To the reader: each result here is what a machine-learned model estimates the named functional would give, not a calculation or measurement. Some random noise has been added.

The surrogate HSE06 prediction for the binding energy (energy released when two neutral defects form a neutral pair) of a single N interstitial directly beside the Li_i defect in Ga2O3 (C2/m) is 2.85 eV.
In the case of the Fe interstitial paired with the O interstitial at nearest-neighbour distance in zinc-blende BAs (remark: all defects neutral), the pair binding energy from surrogate HSE06 is 1.0 eV.
The surrogate HSE06 defect binding energy (pair and separate parts all uncharged, positive means bound) for one Ag atom in an interstitial position and the W interstitial on neighbouring sites in SiC (P63mc) is 1.9 eV.
As for the W-on-La substitution and one N atom in an interstitial position side by side in hexagonal La2O3, the neutral-state binding energy with surrogate HSE06 comes out at 3.0 eV.
Evaluating the pair binding energy (neutral charge states, negative if unbound) for a pair of adjacent defects in α-Al2O3 comprising Re substituting for Al and a vacancy on the O sublattice with surrogate HSE06 gives 1.8 eV.
With surrogate HSE06, the defect-pair binding energy (all species neutral, positive for attraction) for an empty Sr lattice site adjacent to Sn substituting for Sr in tetragonal SrTiO3 is about 2.5 eV.
The value we adopt for the surrogate HSE06 complex binding energy (sum of the two neutral formation energies minus that of the neutral pair) of cubic BN containing F occupying one N site and Au occupying one B site as nearest neighbours is 4.5 eV.
Method: surrogate HSE06; property: binding energy; structure: the 1NN complex of Bi on the Sc sublattice with C at a site normally held by O in bixbyite Sc2O3 (remark: all defects neutral); value: 3.89 eV.
In the surrogate HSE06 description of an extra Ti atom between lattice sites captured by a vacancy left by a missing S atom in ZnS (F-43m), the pair binding energy (neutral charge states, negative if unbound) is 2.87 eV.
Going by surrogate HSE06, the binding energy (cost of moving the two defects far apart, all species neutral) for substitutional Ag on the Ga site and the O monovacancy side by side in InGaZnO4 should be 3.59 eV.
For the Mn_i defect next to one Hf atom in an interstitial position in La2O3, surrogate HSE06 gives the binding energy (cost of moving the two defects far apart, all species neutral) as 0.9 eV.
Note that the surrogate HSE06 pair binding energy (energy of the isolated neutral defects minus that of the neutral pair) for the first-neighbour pair formed by substitutional Nb on the B site and substitutional As on the N site in bulk hexagonal BN is 1.57 eV.
